Rough figures, taken from calculations and perturbed at random.

Approximate DFT-r2SCAN | O replacing N at the interface between Al0.25Ga0.75N and the GaN(0001) substrate (2.85×10¹⁴ per cm²) | energy to transfer the dopant from the Al0.25Ga0.75N interior to the interface | about 0.02 eV
For hexagonal beryllium oxide (11-20) deposited on orthorhombic disilicon dinitride oxide (010), the band offset VBM(BeO) − VBM(Si2N2O) at the approximate r²SCAN+rVV10 with HSE06 band edges level of theory is about -1.3 eV.
Based on approximate DFT-HSE06, the binding energy E_b (positive means attraction) for E_F = E_v + E_g/2 for the Re_W–Cl_Se pair in 2H-WSe2 (remark: the donor level of Re_W is probably too deep) is estimated at about -0.3 eV.
The binding energy E_b (positive means attraction) for (Sr_Hf–H_i)^{3-} from Sr_Hf^{2-} + H_i^{1-} for the H_i–Sr_Hf pair in Hf1 O4 Zr1 (Pc, No. 7, an ordered alloy), according to approximate DFT-r2SCAN, is 0.63 eV.
With the approximate r²SCAN with HSE06 band edges functional, the hole Schottky barrier for the interface between largely disordered lead and amorphous alumina, with 2 interfacial O atoms per nm² (remark: a learned potential made the glass; doubtful) works out to 3.51 eV.
Approximate DFT-HSE06 puts the binding energy E_b (positive means attraction) for neutral defects for the H_i–F_O pair in Ga1 In1 O4 Zn1 (P2/m, No. 10, an ordered alloy) at about -0.09 eV.
The approximate DFT-r2SCAN data give the segregation energy from bulk Si for In in place of Si at the interface of GaP on Si(001) (0.84×10¹⁴ per cm²) as about -0.91 eV.
